1. interface of Ge0.03125Si0.96875 with Mg0.125Zn0.875Se on a (001) Si0.09375Ge0.90625 substrate: ML-HSE06 + spin-orbit coupling (remark: this method failed a lab check) valence band offset of the first layer with respect to the second layer 0.9 eV
2. HfSi2N4 (P-3m1, trigonal), temperature: 300: ML-r2SCAN+rVV10 directionally averaged lattice thermal conductivity κ_l at 300 K for a monoisotopic composition (Peierls–Boltzmann equation, r2SCAN) 64 W/(m·K)